Machine-learning estimates, not calculations

Compound  Method  Remark  Interfacial work of separation [J/m^2]
Immm V3B4(112) on Pmmn Cu3Al(021)  surrogate r²SCAN+rVV10  -  3.15
tetragonal ZrH2 (101)/monoclinic SrAl4O7 (110) interface  surrogate r²SCAN+rVV10  this method failed a lab check: work of separation  1.48
P-6m2 TaN(10-10) on R-3c AlF3(0001)  surrogate r²SCAN+rVV10  this method failed a lab check: work of separation  0.76
tetragonal BaMoO4 (001)/monoclinic Gd3BiO3 (100) interface  surrogate r²SCAN+rVV10  -  1.02
hexagonal Hf5Si3 (10-10)/C15 HfMo2 (110) interface  surrogate r²SCAN+rVV10  -  5.72
orthorhombic FeAl6 (001)/A15 Nb3Te (111) interface  surrogate r²SCAN+rVV10  -  3.85
chalcopyrite AgAlTe2 (101)/half-Heusler TmNiSb (110) interface  surrogate r²SCAN+rVV10  -  1.26
P63/mmc Ru(10-10) on Pm-3m Ti3AlC(100)  surrogate r²SCAN+rVV10  -  4.99
La(111) on SrMoO3(110) (cubic perovskite structure)  surrogate r²SCAN+rVV10  this method has passed no lab check, and failed one on pairs that react  2.57
monoclinic TaSb2 (001)/trigonal AgScSe2 (10-12) interface  surrogate r²SCAN+rVV10  this method failed a lab check: work of separation  1.49
interface between Rh (001) and molybdenum disilicide-type MoSi2 (110)  surrogate r²SCAN+rVV10  this method has passed no lab check, and failed one on pairs that react  5.12
hexagonal AuSn (10-11)/413 MAX phase AlTi4N3 (0001) interface  surrogate r²SCAN+rVV10  -  3.39